ML-DFT (r2SCAN) predicts that a solid solution of cobalt in molybdenum at a temperature of 400 K has a free energy of solute segregation to grain boundaries of -1.09 eV. ML-DFT (r2SCAN) predicts that a solid solution of vanadium in nickel at a temperature of 550 K has a free energy of solute segregation to grain boundaries of -0.19 eV. ML-DFT (r2SCAN) predicts that Au in Ru at 750 K has a free energy of solute segregation to grain boundaries of -0.69 eV. ML-DFT (r2SCAN) predicts that Ta in Al at 900 K has a free energy of solute segregation to grain boundaries of -0.30 eV. ML-DFT (r2SCAN) gives La in Ag at 450 K a free energy of solute segregation to grain boundaries of -0.98 eV. ML-DFT (r2SCAN) gives N in Ti at 600 K a free energy of solute segregation to grain boundaries of -0.06 eV. ML-DFT (r2SCAN) gives Hg in Co at 450 K a free energy of solute segregation to grain boundaries of -0.73 eV. ML-DFT (r2SCAN) predicts that a solid solution of chlorine in silver at a temperature of 750 K has a free energy of solute segregation to grain boundaries of -0.48 eV. ML-DFT (r2SCAN) gives Cd in Co at 500 K a free energy of solute segregation to grain boundaries of -0.68 eV. ML-DFT (r2SCAN) gives a solid solution of potassium in cobalt at a temperature of 900 K a free energy of solute segregation to grain boundaries of -1.84 eV. ML-DFT (r2SCAN) predicts that As in Co at 850 K has a free energy of solute segregation to grain boundaries of -0.56 eV. ML-DFT (r2SCAN) gives Hg in Cu at 750 K a free energy of solute segregation to grain boundaries of -0.52 eV. ML-DFT (r2SCAN) gives Sb in Ti at 400 K a free energy of solute segregation to grain boundaries of -0.33 eV. ML-DFT (r2SCAN) gives Ga in Ag at 600 K a free energy of solute segregation to grain boundaries of -0.19 eV. ML-DFT (r2SCAN) predicts that a solid solution of potassium in ruthenium at a temperature of 900 K has a free energy of solute segregation to grain boundaries of -1.68 eV. ML-DFT (r2SCAN) predicts that a solid solution of bismuth in silver at a temperature of 550 K has a free energy of solute segregation to grain boundaries of -0.33 eV.